Formula & Space group & Functional & Electron effective mass [electron masses] \\
\hline
nickel stannate & R$\bar{3}$, no. 148 & ML-r2SCAN+U & 0.29 \\